formula	symmetry	system	functional	remark	result
Ru9Zn3Ta3Li	P-31m, no. 162	-	ML-DFT-r2SCAN	-	estimated band gap 0.00 eV
3C-SiC channel with a Zr0.6N0.4O1.8 dielectric	-	-	ML-r2SCAN with hybrid band edges	a learned potential made the glass; this method failed a lab check	electron barrier 1.30 eV
AcCl3	P63/m	S on Cl's site	ML-DFT-HSE06	further charges may be stable	transition level above valence band (0/-1) 2.55 eV
monolayer BiOCl on Ti2CCl2	-	-	ML-r2SCAN+rVV10 with HSE06 band edges	this method failed a lab check	electron barrier 0.04 eV